Estimates, from a fitted model

For each compound: ML-estimated lattice parameter a [nm]; ML-estimated bulk modulus [GPa]; ML-estimated enthalpy of formation ΔH_f [eV/atom]; ML-estimated Debye temperature θ_D [K]
CaCu3Ni4O12 [Im-3, cubic]: 0.747 197 -1.10 582
NdGeIn [P-62m]: 0.5833 68 -0.71 245
Li6.67VS4.2O1.05Cl0.33 [F-43m, cubic]: 0.918 38.4 -1.59 409
Ce21Si12Fe8Bi7 [Fm-3m]: 1.049 64 -0.71 210
CeFeGeNi [F-43m, cubic]: 0.5436 101 -0.53 275
Ba3Ti2O5F4 [I4/mmm, tetragonal]: 0.4163 81 -3.66 346
LaCuSbS [P4/nmm]: 0.4273 81 -1.27 277
Gd2GeCl2 [P-3m1, trigonal]: 0.4133 37.0 -1.86 227
cesium tetrachloromanganate(II) [I4/mmm, tetragonal]: 0.5247 18.7 -2.06 174
FeCoRu3O8 [P63mc, hexagonal]: 0.642 208 -1.28 452
V4Ir2O [Fd-3m, cubic]: 0.927 269 -0.91 376
FB2Ir2 [I4/mmm]: 0.4168 186 -0.69 273
lutetium oxyfluoride [R-3m, rhombohedral]: 0.3798 148 -4.18 385
Sm2AlGe2 [P4/mbm, tetragonal]: 0.747 81 -0.81 314
Zr2MnNi5B2 [P4/mbm, tetragonal]: 0.982 189 -0.55 416
ordered TiGe0.5Si0.5 [P63/mmc, hexagonal]: 0.4433 133 -0.70 524
NaPt [P63/mmc, hexagonal]: 0.4111 81 -0.26 241
Na2MnH9 [P-62m]: 0.751 22.4 -0.07 433
Sm4MnGe6Pt6 [Im-3m, cubic]: 0.835 142 -0.96 239
YGa3Os [Pm-3m, cubic]: 0.5975 122 -0.53 311
Nb3.7Pt0.3 [Pm-3n, cubic]: 0.736 200 -0.13 303
Ta0.92Hf0.08N [P63/mmc, hexagonal]: 0.4417 322 -1.26 487
Ti0.954V0.1337Mn0.0014Cr1.911 [Fd-3m, cubic]: 0.721 183 -0.03 495
Ba2ZnPO6 [P-3m1, trigonal]: 0.691 111 -2.87 372